Machine-learning estimates for possibly hypothetical materials (not first-principles results)

With ML-r2SCAN+rVV10 with HSE06 band edges, we obtain for Fd-3m TiW(100) [bcc (100)] on Pbca ZnAs(010) (remark: this method failed a lab check) an n-type SBH of 0.72 eV. Calculations on ScTa₅O₁₄ in C2, No. 5 with ML-DFT (r2SCAN) yield a predicted E_gap of 3.41 eV.